These calculated values have been blurred a little, so none is exact.

Applied to a germanium dopant on a zirconium site neighboring a chlorine dopant on an oxygen site in monoclinic zirconium oxide (P2₁/c), approximate HSE06 gives the metastable (1+/2+) defect level below the bottom of the conduction band as about 4.9 eV.
For an oxygen monovacancy neighboring a nitrogen dopant on an oxygen site in HfSiO₄ (hafnium(IV) silicate) (I4₁/amd), approximate r2SCAN gives the binding energy E_b (N(O)¹⁻ + V(O)²⁺ → (N(O)-V(O))¹⁺, isolated defects minus complex) as about 1.10 eV.
At the approximate HSE06 level, the metastable (1-/0) defect level below the bottom of the conduction band for Si on Al's site in α-Al2O3 (R-3c) is 1.7 eV.
The approximate r²SCAN with HSE06 band edges number for the Schottky barrier to the conduction band of a Sc₃RuC₄/Ge(111) stack (remark: this method failed its lab check) is 0.26 eV.
For interstitial H at the Al₀.₂₅Ga₀.₇₅N/GaN(0001) interface (2.85×10¹⁴/cm²), the interstitial site energy in the bulk-like region of Al₀.₂₅Ga₀.₇₅N, referenced to the main interfacial site at the approximate HSE06 level of theory is -0.04 eV.
